| compound | space group | method | estimated gap slope with log volume [eV] |
|---|---|---|---|
| monoclinic GeRb2Se3 | #12 | ML-r2SCAN+rVV10 | 0.27 |
| orthorhombic BaF8K2Zr | #47 | ML-DFT-r2SCAN | -0.88 |
| SrAg(CO3)2 | C2/c | ML-DFT-r2SCAN | -0.32 |
| K3SnIrCl8 | Pmn21 | ML-r2SCAN+rVV10 | 0.27 |
| monoclinic AgGa4MnO8 | #12 | ML-r2SCAN+U | -0.68 |
| triclinic B18H14N4 | #2 | ML-r2SCAN+rVV10 | 1.33 |
| rhombohedral Mg3Mn2O5 | #166 | ML-DFT-r2SCAN | -4.79 |
| cubic CaLa2S4 | #227 | ML-DFT-r2SCAN | 0.54 |
| monoclinic F12Sb2Sr | #5 | ML-r2SCAN+rVV10 | 0.73 |
| tetragonal Br2Cd3RuV | #128 | ML-r2SCAN+rVV10 | 0.47 |
| orthorhombic Mg4SeTe3 | #31 | ML-r2SCAN+rVV10 | -4.24 |
| monoclinic Cu8Mo3O38Pb12Tl2W3 | #13 | ML-DFT-r2SCAN | 1.39 |
| orthorhombic BaPdS2 | #63 | ML-r2SCAN+rVV10 | 4.20 |
| monoclinic Co2F8LiNa | #14 | ML-r2SCAN+U | 0.30 |
| monoclinic As2Ca2O8Pd | #12 | ML-DFT-r2SCAN | -0.81 |
| monoclinic MnNa4O3 | #6 | ML-r2SCAN+U | -2.20 |
| C26H10F2N4Ba2 | P-1 | ML-r2SCAN+rVV10 | 1.40 |
| GaF2 | P42/mnm | ML-r2SCAN+U | 2.17 |
| ReSi2O3(PO4)3 | P-1 | ML-DFT-r2SCAN | -0.88 |
| monoclinic CrMg5S6 | #12 | ML-DFT-r2SCAN | 1.88 |
| triclinic Be3Cd3CsS8Sc | #2 | ML-DFT-r2SCAN | 0.90 |
| Li13Zn7SbN8 | P63/mmc | ML-r2SCAN+rVV10 | -2.15 |
| triclinic B4GeO7 | #2 | ML-DFT-r2SCAN | 0.96 |
| cubic Li8P4Sn | #227 | ML-r2SCAN+rVV10 | 0.95 |
| SnGeP4 | Pbam | ML-DFT-r2SCAN | 2.45 |
| rhombohedral AsFeNi2O6 | #146 | ML-r2SCAN+U | -0.19 |
| trigonal RuSSe | #156 | ML-r2SCAN+rVV10 | 2.14 |
| orthorhombic CaO2SSi | #63 | ML-DFT-r2SCAN | -2.73 |
| monoclinic Bi15O24Tl | #5 | ML-DFT-r2SCAN | 1.49 |
| monoclinic Bi2LuO5S | #12 | ML-r2SCAN+U | 1.42 |
| rhombohedral Ba2Ni3O9Sr | #166 | ML-r2SCAN+U | 0.28 |
| monoclinic CaGeO4Zn | #11 | ML-DFT-r2SCAN | -2.28 |